Estimates, from a fitted model

# ML-estimated average volume per atom [Å³ per atom]; ML-estimated formation enthalpy per atom [eV/at.]
RbSrI4, 46.4 -1.64
SnC4Li2H6S2, 13.13 -0.19
ZnCaGeH2O5 (Cc, #9), 11.35 -2.00
Zn2W3H8C6O10F6, 11.52 -1.32
YLaBaBO5, 14.24 -3.49
Hg3Fe2MnS9, 22.2 -0.42
CeP2K6CO8 (P21/c, #14), 17.67 -2.38
FeMgK2S6N6, 19.83 -0.20
ZnZr2BaN4 (Pbca, #61), 14.97 -1.34
CeNb3Sn2 (P6/mmm), 21.8 -0.41
SrH8I2O4, 14.72 -1.23
Ti2Rb3I9, 40.8 -1.30
Te3H2P2NF4, 19.68 -1.15
Li2SiP4O13, 11.66 -2.61
H4C6SI4O4, 18.61 -0.30
CuGeIr (Fdd2, #43), 13.82 -0.20